Estimated by a model fitted to DFT

Crystal	System	Theory	Eb for (Al_Ti-C_Ti)′ formed from Al_Ti′ + C_Ti^{×} (energy cost of separating the pair) [eV]
anatase titanium(IV) oxide	Al–C complex (Al_Ti–C_Ti)	ML-predicted HSE06	0.36